Surrogate-model predictions

rock-salt MgO, single H interstitial paired with an extra Cu atom between lattice sites at nearest-neighbour distance by ML-HSE06 → binding energy when E_F lies at the valence band's top -1 eV
polar orthorhombic HfO2, Ca on Hf's site next to Zr on Hf's site by ML-HSE06 → defect-pair binding energy for Ca_Hf(0) + Zr_Hf(0) + h⁺ → Ca_Hf–Zr_Hf(+1) 0.26 eV
quartz (SiO2) (P3221), first-neighbour pair formed by a single Cr interstitial and substitutional P on the Si site by ML-estimated HSE06 → charge-conserving binding energy for P_Si(+1) + Cr_i(0) → P_Si–Cr_i(+1) 0.82 eV
B4 ZnO, P on O's site next to interstitial Co by estimated HSE06 → binding energy (positive if they attract) (Fermi level at the valence band's top) -0.43 eV